NdO$_{8}$Ta$_{2}$Tl (space group P$\bar{1}$), temp. 300 K | ML-DFT-r2SCAN | percentage contribution of four-phonon processes to the scattering of heat-carrying phonons 8.0
Na$_{2}$O (space group Pnma), temp. 300 K | ML-DFT-r2SCAN | percentage contribution of four-phonon processes to the scattering of heat-carrying phonons 22.5
Cu$_{2}$MgSnTe$_{4}$ (space group P$\bar{4}$2m), temp. 300 K | ML-r2SCAN+rVV10 | percentage contribution of four-phonon processes to the scattering of heat-carrying phonons 18.6
Cd$_{2}$H$_{3}$I (space group P$\bar{3}$m1), temp. 300 K | ML-DFT-r2SCAN | percentage contribution of four-phonon processes to the scattering of heat-carrying phonons 18.6
O$_{12}$S$_{3}$Sb$_{2}$ (space group R$\bar{3}$), temp. 300 K | ML-DFT-r2SCAN | percentage contribution of four-phonon processes to the scattering of heat-carrying phonons 33.6
Tb2OSe2 (space group P21/c), at 300 K | ML-DFT-r2SCAN | percentage contribution of four-phonon processes to the scattering of heat-carrying phonons 5.35
Mg$_{4}$Sb$_{2}$Te (space group Amm2), temp. 300 K | ML-r2SCAN+rVV10 | percentage contribution of four-phonon processes to the scattering of heat-carrying phonons 16.2
Cl$_{4}$Cs (space group I$\bar{4}$m2), temp. 300 K | ML-r2SCAN+rVV10 | percentage contribution of four-phonon processes to the scattering of heat-carrying phonons 17.6